# Properties predicted by machine learning for real and hypothetical materials (not first-principles results)

Within ML-GGA-PBEsol, N1 Sn1 Zr6 [R3̄] is found to have an electron-phonon resistivity at 300 K of 78 micro-ohm cm.

Within ML-r2SCAN with HSE06 band edges, V₃B₂ on top of SiGe (001) (remark: this method failed a lab check) is found to have an n-type Schottky barrier height of 0.6 eV.